Estimates, from a fitted model

Columns: ML-estimated highest Raman-active frequency [cm⁻¹]; ML-estimated Debye temperature [K]; ML-estimated room-temperature thermal conductivity [W/mK]
BiPSe₄: 450, 162, 1.01
Sb0.02P0.98: 490, 308, 14.2
BaNiMo₂O₈: 950, 324, 2.61
Na6Y3PtCl3O7: 630, 341, 1.68
HfTeSe: 210, 181, 2.97
KAlBr4: 390, 132, 0.58
Nb₂CuCl: 310, 272, 14.7
bismuth monophosphide: 280, 184, 7.7
KFe(TeO₄)₂: 850, 347, 3.21
BaNiAs₂O₇: 950, 348, 2.20
Ru₀.₉₅Fe₀.₀₅Ge: 310, 380, 4.75
Lu₃DyV₄O₁₆: 910, 406, 6.3
Co₈HfS₈: 390, 399, 2.49
Sm₂Ag₃F₉: 420, 256, 0.96
Y₃ZnSnSb₅: 190, 249, 10.3
Rb₂CuBr₄: 240, 125, 0.85